Properties predicted by machine learning for real and hypothetical materials (not calculations):

Calculations on monoclinic Y2InSn (space group P2_1/m, No. 11) with ML-r2SCAN meta-GGA yield a bulk modulus of elasticity of 66 GPa. Calculations on hexagonal Y3NiGaSe7 (space group P6_3, No. 173) with ML-r2SCAN meta-GGA yield a pressure derivative of the band gap of -30 meV/GPa. With ML-r2SCAN+rVV10, we obtain for monoclinic NaInCl4 (space group C2/c, No. 15) a crystallographic density Dx of 2.96 g/cm³. With ML-r2SCAN meta-GGA, we obtain for CuAgSnGeS4 (space group Cmc21) a single-crystal elastic constant C11 of 85 GPa. Calculations on monoclinic Ba4Ca5Ce3As6P4 (space group C2/m, No. 12) with ML-r2SCAN+rVV10 yield a sound velocity vT (shear mode) of 2.47 km/s. With ML-r2SCAN shifted to the HSE06 gap, we obtain for CsIr(VO4)2 (space group C2/m) a lowest photon energy with direct absorption coefficient α_dir ≥ 10 μm⁻¹ of 1.62 eV. Calculations on monoclinic Y2Cr2B2C (space group C2/m, No. 12) with ML-r2SCAN meta-GGA yield a lowest plasmon frequency of 16.1 eV. Calculations on the Ni3Sn4(100) (C2/m)/CoSn2(101) (I4/mcm) interface with ML-r2SCAN+rVV10 yield a contact potential across the interface of -0.18 eV. Calculations on GaGe2Bi (space group I-42d) with ML-r2SCAN+rVV10 yield a lowest plasmon frequency of 14.8 eV. Calculations on monoclinic Sr8Zn2In (space group C2/m, No. 12) with ML-r2SCAN meta-GGA yield a Debye-averaged speed of sound of 1.84 km/s. Calculations on triclinic CsMn(BCl4)Cl2 (space group P1, No. 1) with ML-HSE06 hybrid DFT yield a reflectance in the transparent region below the gap of 0.0543. With ML-r2SCAN meta-GGA, we obtain for triclinic SmH4I2NCl2(001) surface (space group P-1, No. 2) (remark: 4f levels left out) an estimated band gap at the surface of 3.56 eV.